Estimated by a model fitted to DFT

[estimated r2SCAN+rVV10] Fd-3m ZrMo2(110)/C2/m Pt3Si(10-1): ideal work of separation = 5.35 J m⁻²
[estimated r2SCAN+rVV10] P6/mmm AlB2(10-12)/C2/m GaTe(20-1) (remark: this method failed a lab check: work of separation): ideal work of separation = 0.32 J m⁻²
[estimated r2SCAN+rVV10] Pm-3m YPd3(100) on I4/mcm Ba3TiS5(001) (remark: this method failed a lab check: work of separation): ideal work of separation = 1.37 J m⁻²
[estimated r2SCAN+rVV10] Fd-3m NdPt2(100)/P6_3mc ZnO(10-10) (remark: this method failed a lab check: work of separation): ideal work of separation = 2.43 J m⁻²
[estimated r2SCAN+rVV10] R-3c Ga2O3(10-11)/P2/c MgWO4(010): ideal work of separation = 0.82 J m⁻²
[estimated r2SCAN+rVV10] Fm-3m Li2O(111) on Fm-3m SrCl2(111): ideal work of separation = 0.22 J m⁻²
[estimated r2SCAN+rVV10] P6_3/mmc PdTe(10-10)/I4/mcm Ta2B(001): ideal work of separation = 3.22 J m⁻²
[estimated r2SCAN+rVV10] Pm-3m CsAu(110)/R-3c NdAlO3(11-20): ideal work of separation = 0.56 J m⁻²
[estimated r2SCAN+rVV10] I4/mmm Y2BiO2(103)/Pm-3m FeNi3(110): ideal work of separation = 1.92 J m⁻²
[estimated r2SCAN+rVV10] P6/mmm SrPd5(0001)/Im-3m W(100): ideal work of separation = 4.99 J m⁻²
[estimated r2SCAN+rVV10] P-6m2 WC(10-10)/Pnma Ca2GeO4(100) (remark: this method failed a lab check: work of separation): ideal work of separation = 0.62 J m⁻²
[estimated r2SCAN+rVV10] P4/mmm MnIr(101)/R-3m PtTe(0001): ideal work of separation = 1.69 J m⁻²
[estimated r2SCAN+rVV10] P2_12_12_1 BeO2H2(001)/R-3m RbLuO2(10-14): ideal work of separation = 0.65 J m⁻²
[estimated r2SCAN+rVV10] Fm-3m PbTe(100) on P42/mnm MgSb2O6(100): ideal work of separation = 0.73 J m⁻²
[estimated r2SCAN+rVV10] Fd-3m SrPd2(111)/I4/mcm Mo5Si3(110): ideal work of separation = 2.53 J m⁻²
[estimated r2SCAN+rVV10] Pa-3 PdSb2(111)/Pm-3m PdCu3(111): ideal work of separation = 2.4 J m⁻²